A fitted model's guesses for materials that may not exist

We ran ML-r2SCAN on MnV4S8 [F-43m] (remark: without LO-TO splitting) and found that its ω_max(Γ) is 407 cm⁻¹.